# Predictions of a model fitted to DFT for possibly hypothetical materials (not simulated directly)

When P63/mmc Na3P(0001) on Pm-3m Ba3SnO(111) is calculated with ML-r2SCAN+rVV10 (remark: this method failed a lab check), the work per unit area to separate the interface into two free surfaces is 0.8 J/m2.
When a P-3m1 La2O2S(0001)/C2/m BiSe2(100) stack is calculated with ML-r2SCAN+rVV10 (remark: this method failed a lab check), the work per unit area to separate the interface into two free surfaces is 0.6 J/m2.